{"compound": "PbH8BN", "space_group": "C2/c", "method": "ML-r2SCAN with spin–orbit coupling", "conduction-electron spin splitting [meV]": 0}
{"compound": "Pt7AgSr2", "space_group": "Amm2", "system": "neutral V_Pt defect", "method": "ML-r2SCAN+rVV10", "vacancy-induced change in total magnetic moment [μ_B]": 0.00}
{"compound": "MnS2O8", "space_group": "C2/m", "method": "ML-r2SCAN+rVV10", "vibrational contribution to the free energy at 1000 K [meV/atom]": -148}
{"compound": "Bi2CoBa7O2", "space_group": "I4/mmm", "method": "ML-r2SCAN+rVV10", "net magnetic moment μ [μB per atom]": 0.00}
{"compound": "NiRu2", "space_group": "P-3m1", "method": "ML-r²SCAN", "cohesion energy calculated with SO coupling [eV/atom]": 5.5}
{"compound": "BiNbO4", "space_group": "Pnna", "method": "ML-DD-r2SCANH with spin-orbit coupling", "DD-r2SCANH minimum direct gap minus fundamental gap [eV]": 0.05}
{"compound": "ZrTe2Ga", "space_group": "P4/mmm", "method": "ML-r2SCAN+rVV10", "ρλ product along the least favorable axis [×10⁻¹⁶ Ω m²]": 24}
{"compound": "GaMgBaB2", "space_group": "P-6m2", "method": "ML-r²SCAN", "solar absorptance of an opaque sample [%]": 49}
{"compound": "Pd5Ga2Ag", "space_group": "I4/mmm", "method": "ML-r²SCAN", "K [GPa]": 162}
{"compound": "SnNi2In3Sc2Te", "space_group": "P4mm", "method": "ML-r²SCAN", "interband part of Im ε(ω) at a photon energy of 0.75 eV": 29}
{"compound": "PdRhMgYb", "space_group": "F-43m", "method": "ML-r²SCAN", "lowest plasmon energy [eV]": 12}
{"compound": "C6H8N4S", "space_group": "P2_1/c", "method": "ML-r2SCAN+rVV10", "valence band DOS mass [mₑ]": 8}
{"compound": "Y2Pd3AgSi4", "space_group": "P-4m2", "method": "ML-r²SCAN", "real dielectric function ε1(633 nm)": -3}
{"compound": "Ir2RuZr5", "space_group": "P-4m2", "method": "ML-r²SCAN", "cohesion energy calculated with SO coupling [eV/atom]": 6.5}
{"compound": "SrTa8B2P3", "space_group": "I4/m", "method": "ML-r²SCAN", "visible light transmittance of a 10 nm film [%]": 24}
{"compound": "WPbS4", "space_group": "I41md", "method": "ML-r2SCANh", "mass density [g/cm³]": 5.7}